Within an ML model of the study of adsorption in HSE06 (starting from r²SCAN+rVV10's structures), Y$_{4}$Co$_{3}$Cu$_{2}$SnGe$_{6}$(10$\bar{1}$1) (space group R3) is found to have an adsorption energy of O by HSE06 of -0.86 eV.